Estimates, from a fitted model

Just to confirm, the room-temperature ML-estimated energy gap of Na<sub>4</sub>PdSe<sub>3</sub> is 0.74 eV.
% Lu0.7As0.3Al3O6: ML-estimated band gap = 5.51 electron-volts
Here, PbNI has an ML-estimated band-gap energy of 2.60 eV.
Likewise, Cd<sub>0.9</sub>Hg<sub>0.1</sub>Cl<sub>2</sub> possesses an ML-estimated band gap of 5.4 eV.